Estimates for ideal, clean interfaces

compound	functional	remark	W_sep [J m⁻²]
calcium fluoride (110) (Fm3̄m) covered by YGe(111) (Cmcm)	ML-r²SCAN+rVV10	this method failed a lab check: work of separation	0.83
aluminum arsenide (110) (F4̄3m) covered by LiC(112) (Immm)	ML-r²SCAN+rVV10	-	1.34
Zr(0001) on MgB-ended MgB2(10−14) (aluminium diboride structure)	ML-r²SCAN+rVV10	this method has passed no lab check, and failed one on pairs that react	3.7
hafnium oxide (001) (Pbca) covered by V₃Sb(110) (Pm3̄n)	ML-r²SCAN+rVV10	this method failed a lab check: work of separation	3.09
calcium zirconate (010) (Pnma) covered by strontium hafnate (010) (Pnma)	ML-r²SCAN+rVV10	-	3.07
tungsten carbide (101̄1) (P6̄m2) covered by zirconium monogermanide (110) (Pnma)	ML-r²SCAN+rVV10	-	3.24
Pnma IrGe(001) on P6/mmm YbSi2(11-20)	ML-r²SCAN+rVV10	-	2.31
B₁₃C₂(0001) (R3̄m) covered by protactinium(101) (I4/mmm)	ML-r²SCAN+rVV10	-	4.8
yttrium disilicide (101̄0) (P6/mmm) covered by PrHg(100) (Pm3̄m)	ML-r²SCAN+rVV10	-	2.37
zinc oxide (101̄0) (P6₃mc) covered by terbium vanadate (110) (I4₁/amd)	ML-r²SCAN+rVV10	-	1.01
I4/mmm Y2BiO2(103) on R-3m RbLaS2(0001)	ML-r²SCAN+rVV10	this method failed a lab check: work of separation	0.2
silver tetrafluoroaurate (100) (I4/mcm) covered by iron platinum (100) (P4/mmm)	ML-r²SCAN+rVV10	this method failed a lab check: work of separation	2.99
Pm-3n V3Ge(100) on P-3m1 BaMg2Bi2(10-11)	ML-r²SCAN+rVV10	this method failed a lab check: work of separation	1.44
Pbcn V2C(010) on P-3m1 BaMg2Sb2(10-11)	ML-r²SCAN+rVV10	this method failed a lab check: work of separation	1.74
Li₂CeP₂(0001) (P3̄m1) covered by TbHg(110) (Pm3̄m)	ML-r²SCAN+rVV10	this method failed a lab check: work of separation	1.25
I41md TaAs(001) on P6/mmm ZrB2(11-20)	ML-r²SCAN+rVV10	-	5.11
Mg₃NF₃(100) (Pm3̄m) covered by potassium aurate (010) (Pmmm)	ML-r²SCAN+rVV10	-	0.38
tantalum(100) (Im3̄m) covered by ThNi₂(101̄0) (P6/mmm)	ML-r²SCAN+rVV10	-	5.21
beryllium(0001) on top of zinc metatitanate (0001) (ilmenite structure)	ML-r²SCAN+rVV10	this method failed a lab check: a work of adhesion's change between two substrates	1.06
Fdd2 Au2O3(010) on Ama2 Sr2GeSe4(100)	ML-r²SCAN+rVV10	-	1.6
Cu₂CdSnTe₄(101) (I4̄2m) covered by Hf₅Te₄(110) (I4/m)	ML-r²SCAN+rVV10	this method failed a lab check: work of separation	0.99
Cu₂MgSiS₄(010) (Pmn2₁) covered by Fe₃Al₂Si₄(001) (Cmcm)	ML-r²SCAN+rVV10	this method failed a lab check: work of separation	1.62
zinc tungstate (010) (P2/c) covered by Ti₃Ge(110) (I4̄)	ML-r²SCAN+rVV10	this method failed a lab check: work of separation	2.15
dysprosium dihydride (111) (Fm3̄m) covered by tantalum hemicarbide (011̄1) (P3̄m1)	ML-r²SCAN+rVV10	-	2.25